Throughout this document, values are a machine-learned model's estimates of what the named functional would produce, not calculations or measurements. Some random noise has been added.

For the binding energy (energy released when two neutral defects form a neutral pair) of Fe at an interstitial site next to Au on the N sublattice in orthorhombic Si2N2O, ML-predicted HSE06 yields about 3.9 eV.
For a system consisting of Cd(0001) on TiO2-ended BaTiO3(001) (cubic perovskite structure) with O at an areal density of 3.2 nm^-2 trapped beneath the film (remark: not checked against measurements), the ML-predicted r2SCAN relaxed separation work is 0.36 J/m2.
Using ML-predicted r2SCAN, we find that the impurity-modified work of separation for Au(001) in contact with RuSi(110) (caesium chloride structure) across an interface containing 1.3e15 atoms/cm² of H (remark: not checked against measurements) is 0.7 J/m².
With ML-predicted r2SCAN, the segregation energy for a substitutional Se atom at the plane of contact between amorphous Y0.6B0.4O1.5 and Si(001) (remark: an idealized interface; a learned potential made the glass) is -1.51 eV.
This section concerns the W(110)-on-Pd2Si(10-11) (Fe2P structure) interface carrying H at a dose of 1.2e15 cm^-2 (remark: this method has passed no lab check, and failed one on pairs that react), whose separation energy per unit area (after relaxation, impurity kept on the side that minimizes the energy) in ML-predicted r2SCAN+rVV10 is 2.0 J/m2.
The entry for the dopant-decorated vacancy Te2Sn2V in germanium records the ML-predicted HSE06 total binding energy (neutral cluster relative to all its separate neutral parts, positive if bound) as 5.5 eV.
